Properties predicted by machine learning for known or invented materials (not calculations).

V-Mn compound V7Mn6 (#213) by ML-DFT (r2SCAN) → 650 nm reflectance 58.8 %
Mg-Ga-Bi compound Mg6GaBi2 (#189) by ML-DFT (r2SCAN) → 650 nm reflectance 62.1 %
Sc-Zr-Sn compound ScZr2Sn3 (#164) by ML-DFT (r2SCAN) → 650 nm reflectance 49.4 %
YPt2Mg5 (Immm) by ML-DFT (r2SCAN) → 650 nm reflectance 71.8 %
Ni6CuSb (P-6m2) by ML-DFT (r2SCAN) → 650 nm reflectance 63.9 %
Y-Ga-Zn compound Y2Ga3Zn (#8) by ML-DFT (r2SCAN) → 650 nm reflectance 50.4 %
InCo2BiO7 (Fd-3m) by ML-DFT (r2SCAN) → 650 nm reflectance 24.0 %
Ba-Ag-Tl-Ga compound BaAgTlGa (#47) by ML-DFT (r2SCAN) → 650 nm reflectance 63.9 %
YNi9Rh2 (I41/amd) by ML-DFT (r2SCAN) → 650 nm reflectance 66.1 %
Th-Pd-Ca compound Th2PdCa5 (#65) by ML-DFT (r2SCAN) → 650 nm reflectance 64.0 %
plutonium aluminum oxide (Pu5Al3O4) (#127) by ML-DFT (r2SCAN) → 650 nm reflectance 50.3 %
calcium nickel platinum arsenide (CaNiPtAs2) (#129) by ML-DFT (r2SCAN) → 650 nm reflectance 57.3 %
Y-Zr-Rh compound Y2ZrRh2 (#71) by ML-DFT (r2SCAN) → 650 nm reflectance 55.2 %
Sc-Au compound ScAu5 (#65) by ML-DFT (r2SCAN) → 650 nm reflectance 56.7 %
In-Cu-Zn compound InCuZn2 (#123) by ML-DFT (r2SCAN) → 650 nm reflectance 82.9 %
V-Cu-Al compound VCuAl2 (#123) by ML-DFT (r2SCAN) → 650 nm reflectance 50.8 %
Sc6Mn2Pt (Immm) by ML-DFT (r2SCAN) → 650 nm reflectance 54.3 %
Hf4MgAcC2 (P-6m2) by ML-DFT (r2SCAN) → 650 nm reflectance 51.9 %
Ti2Ni2PdPtZn2 (#115) by ML-DFT (r2SCAN) → 650 nm reflectance 50.0 %
magnesium cobalt iridium silicide (Mg4CoIrSi2) (#59) by ML-DFT (r2SCAN) → 650 nm reflectance 51.4 %
Ag6NbRh5 (Immm) by ML-DFT (r2SCAN) → 650 nm reflectance 65.1 %
titanium platinum antimonide (TiPt12Sb3) (#123) by ML-DFT (r2SCAN) → 650 nm reflectance 56.9 %
La-Pd-Cu compound La2Pd6Cu (#156) by ML-DFT (r2SCAN) → 650 nm reflectance 52.2 %
Mg-Mn-Zn-Ga compound Mg2Mn3Zn18Ga (#166) by ML-DFT (r2SCAN) → 650 nm reflectance 68.1 %